Estimates for ideal, clean interfaces

According to estimated r2SCAN+rVV10, Cmcm Hf3AlN(001) on Pm-3m BaZrO3(100) (remark: this method failed a lab check: work of separation) has a work of separation W_sep of 2.15 J m-2.
At the estimated r2SCAN+rVV10 level, V3B2(201) covered by ScSi(010) shows a work of separation W_sep of 3.06 J m-2.
At the estimated r2SCAN+rVV10 level, V2AlC(0001) covered by Mo2N(001) shows a work of separation W_sep of 4.75 J m-2.
At the estimated r2SCAN+rVV10 level, Fm-3m Ag(110) on R-3 Y6WO12(11-20) (remark: this method failed a lab check: work of separation) shows a work of separation W_sep of 0.82 J m-2.
According to estimated r2SCAN+rVV10, Fe3Si(111) covered by TiW(111) [bcc (111)] has a work of separation W_sep of 4.67 J m-2.
At the estimated r2SCAN+rVV10 level, Zn(10-10) covered by ZrW2(110) shows a work of separation W_sep of 3.53 J m-2.
According to estimated r2SCAN+rVV10, Pnma CaTiO3(010) on I4/mcm AgAuF4(100) has a work of separation W_sep of 1.09 J m-2.
At the estimated r2SCAN+rVV10 level, Ca2AsI(0001) covered by MgBr2(0001) shows a work of separation W_sep of 0.12 J m-2.
At the estimated r2SCAN+rVV10 level, Pt(111) covered by Zr2Se(100) shows a work of separation W_sep of 3.5 J m-2.
At the estimated r2SCAN+rVV10 level, BaPbO3(121) covered by rhombohedral Al2O3(0001) shows a work of separation W_sep of 1.54 J m-2.
According to estimated r2SCAN+rVV10, SmSI(0001) covered by TiAl3(101) (remark: this method failed a lab check: work of separation) has a work of separation W_sep of 0.5 J m-2.
According to estimated r2SCAN+rVV10, Pd3Te2(010) covered by Zr3Al3C5(0001) has a work of separation W_sep of 2.69 J m-2.